Approximate values: calculated results with some random noise added.

Approximate hybrid DFT (HSE06) E(0/−2) - E_VBM for the vacancy-Li pair (V_O–Li_Ga) in beta-Ga2O3 (#12): 3.20 eV.
Question: For the Nb-F pair (Nb_Zr–F_O) in baddeleyite (ZrO2), what is the E(+1/0) - E_VBM in approximate hybrid DFT (HSE06)? Answer: 4.32 eV.
The value we adopt for the approximate DFT (r2SCAN) E(+2/0) - E_VBM of the P-F pair (P_Ge–F_O) in α-quartz GeO2 (#152) (remark: F_O–P_Ge(0) has rearranged away from the named sites) is about 2.80 eV.
Note on the Ta-Si pair (Ta_Hf–Si_Hf) in baddeleyite-type HfO2 (remark: some electrons of Si_Hf–Ta_Hf(-2) may be the host's own; some electrons of Si_Hf–Ta_Hf(-3) may be the host's own): E(−2/−3) - E_VBM with approximate PBE0 is 5.70 eV.
Method: approximate hybrid DFT (HSE06); property: E(+1/0) - E_VBM; structure: F on O's site next to Y on Hf's site in HfZrO4 (Pc, an ordered alloy); value: 0.5 eV.
For the E(+1/−1) - E_VBM for the H-Al pair (H_i–Al_Ga) in wurtzite GaN (#186), the approximate DFT (r2SCAN) value is 2.0 eV.
With exchange and correlation described by approximate PBE0, the E(+1/0) - E_VBM for Ga on Zr's site next to Hf on Zr's site in monoclinic ZrO2 (P21/c) (remark: the host may rearrange around Ga_Zr–Hf_Zr(+1)) is about 0.64 eV.
Within the approximate PBE0 approximation, the E(+1/0) - E_VBM for the O-La pair (O_F–La_Ca) in alpha-CaF2 takes the value about 3.6 eV.
The entry for the H-vacancy pair (H_i–V_Y) in cubic Y2O3 (#206) records the approximate hybrid DFT (HSE06) E(−2/−4) - E_VBM as about 5.3 eV.
With the approximate PBE0 functional, the E(0/−1) - E_VBM for O vacancy in HfO2 (Pca21) works out to about 5.9 eV.
We consider F on O's site next to Ge on La's site in hexagonal La2O3 (P-3m1) (remark: the host may rearrange around F_O–Ge_La(-2)), for which the approximate DFT (r2SCAN) E(0/−2) - E_VBM is about 3.5 eV.
Approximate hybrid DFT (HSE06) predicts the E(0/−1) - E_VBM for the vacancy-P pair (V_Ga–P_N) in wurtzite GaN (#186) (remark: P_N–v_Ga(0) can rearrange into a lower defect; P_N–v_Ga can rearrange into a lower defect) to be about 1.3 eV.
